These calculated values have been blurred a little, so none is exact

With approximate hybrid DFT (HSE06), we obtain for Zr on Y's site next to Zr on Y's site in cubic Y2O3 (Ia-3) a binding energy E_b (neutral pair from neutral constituents, energy cost of separating the pair) of 0.24 eV. With approximate hybrid DFT (HSE06), we obtain for vanadium replacing silicon next to a carbon self-interstitial in 4H-SiC a binding energy E_b (vanadium_Si⁺¹ + Cᵢ⁺² -> (vanadium_Si-Cᵢ)⁺³, energy cost of separating the pair) of 0.9 eV. With approximate hybrid DFT (HSE06), we obtain for S on O's site next to Zr on Hf's site in monoclinic HfO2 (P21/c) (remark: S_O–Zr_Hf(+6) has rearranged away from the named sites; S_O–Zr_Hf(+6) may not be converged; S_O(+8) may not be converged) a binding energy E_b (Fermi level at the host's own trapped hole's level, energy cost of separating the pair) of -1.02 eV. Calculations on a gold substitutional next to a germanium substitutional in diamond cubic Si with approximate hybrid DFT (HSE06) yield a binding energy E_b (Fermi level at the valence band maximum, energy cost of separating the pair) of 0.3 eV.